| Crystal | Symmetry | Case | Method | Remark | Result |
|---|---|---|---|---|---|
| SrMg9Zn2 | I41/amd | - | ML-DFT-r2SCAN | - | R(450 nm) 78.8 % |
| GeHf8O32Sn7 | Fmmm, no. 69 | - | ML-r2SCAN shifted to the HSE06 gap | - | 589 nm absorption coefficient due to k-conserving transitions 0.0 per μm |
| Ba2Al9Ga3Fe9Ni3 | Immm | - | ML-DFT-r2SCAN | - | net magnetization 0.219 T |
| I-42m Cu2ZnGeS4 (110)/6H SiC (10-10) stack, lattice match 3 | - | - | ML-r2SCAN+rVV10 | - | minimum distance across the interface d_min 1.93 Å |
| KNaTlCrCl6 | C2/m | - | ML-r2SCAN+U+rVV10 shifted to the HSE06 gap | - | η_max of an ideal 0.5 μm thick solar cell (direct transitions only) 0.9 % |
| As3F9N2O3 | R-3, no. 148 | - | ML-r2SCAN+rVV10 and r2SCAN | - | highest polar LO phonon frequency 1557 cm-1 |
| Al8N3RhSc20 | Im-3m, no. 229 | - | ML-DFT-r2SCAN | - | imaginary part of the interband dielectric function at 1 eV 27.6 |
| AgCa3Ga2 | Cmmm, no. 65 | - | ML-DFT-r2SCAN | - | imaginary part of the interband dielectric function at 0.75 eV 25.4 |
| Ag13La | Fm-3c, no. 226 | - | ML-DFT-r2SCAN | - | ρ_0 × λ 17.7 ×10⁻¹⁶ Ω m² |
| H2NNa | Fddd, no. 70 | - | ML-DFT-r2SCAN | - | polaron binding energy for electrons 135 meV |
| KS7SiY3 | P6_3, no. 173 | - | ML-DFT-HSE06 | - | estimated direct band gap 3.34 eV |
| B2MnO6Sr2 | C2/m, no. 12 | - | ML-r2SCAN+U | - | VB1–VB2 splitting in the spin channel of the VBM 0.259 eV |
| CaH16O4Se16Tb2 | P4/nmm, no. 129 | - | ML-r2SCAN+rVV10 | 4f levels left out | estimated direct band gap 1.36 eV |
| Bi3C4O12Yb | R3, no. 146 | - | ML-DFT-HSE06 | - | reflectance R (hν < E_g) 0.104 |
| Bi3Cu3Ga2P2S6 | I-42m, no. 121 | - | ML-r2SCAN+rVV10 | - | net magnetic moment μ 0.000 μB per atom |
| Ir6Ta7 | R-3m, no. 166 | - | ML-DFT-r2SCAN | - | imaginary part of the interband dielectric function at 1.5 eV 32.3 |
| NO3PtScSr4 | Imm2, no. 44 | - | ML-r2SCAN+rVV10 | - | cohesive energy per atom 5.49 eV atom⁻¹ |
| Au5SbY | P4/mmm, no. 123 | - | ML-DFT-r2SCAN | - | R(450 nm) 58.1 % |
| AgBr5CaK2 | P-1, no. 2 | - | ML-r2SCAN+rVV10 shifted to the HSE06 gap | - | Abbe number (ν_d) 31.9 |
| In6IrRh | Cmmm, no. 65 | - | ML-DFT-r2SCAN | - | longitudinal elastic wave velocity (v_l) 3.86 km/s |
| BaBr6NpTl | P-31c, no. 163 | - | ML-r2SCAN+U+rVV10 shifted to the HSE06 gap | - | RI at 589 nm 1.83 |
| AgF4LiMn | P2_12_12_1, no. 19 | - | ML-r2SCAN+U | - | hole eff. mass (c direction) 11.5 mₑ |
| HoRh3Cu2 | P6/mmm | - | ML-DFT-r2SCAN | - | longitudinal elastic wave velocity (v_l) 4.96 km/s |
| amorphous Na67Ag33 oxide | - | - | ML-r2SCAN+rVV10 | a learned potential made the glass | avg. bond length 2.527 Å |
| C6GeMgN6 | Fm-3m, no. 225 | - | ML-r2SCAN and HSE06 | - | reflectance R (hν < E_g) 0.0417 |
| CsHfSe2F | P21/m | - | ML-r2SCAN+rVV10 shifted to the HSE06 gap | - | optical birefringence (λ → ∞) 0.47 |
| InTa2WSe6 | P-6 | - | ML-DFT-r2SCAN | - | stiffness matrix element C44 7.2 GPa |
| FeInSc2 | P4/mmm, no. 123 | - | ML-DFT-r2SCAN | - | imaginary part of the interband dielectric function at 2 eV 15.1 |
| FK3MoO4 | Pnma, no. 62 | - | ML-DFT-r2SCAN | - | stiffness matrix element C13 21 GPa |
| Gd3La5O12 | I-43m, no. 217 | T/K = 300 | ML-DFT-r2SCAN | - | cutoff frequency for 90% of the phonon heat transport 95 cm-1 |
| Pm-3n Nb3Sn (100)/P2_1/c Mg3P2O8 (011) stack | - | - | ML-r2SCAN+rVV10 | - | interface dipole potential step ΔV -0.45 eV |
| Ba2SnO2Se2 | C2/m | - | ML-DFT-r2SCAN | - | stiffness matrix element C13 31 GPa |